Values estimated by a neural network for known or invented materials (not simulated directly):

| Compound | Space group | Case | Theory | Result |
|---|---|---|---|---|
| Gd16Bi15AlO48 | R3 | - | ML-DFT (r2SCAN) | heat of formation -2.51 eV/atom |
| Li₂MgGeTe₄ | No. 121 | (211) surface, from the bulk band edges | ML-DFT (r2SCAN) | ionisation energy 5.64 eV |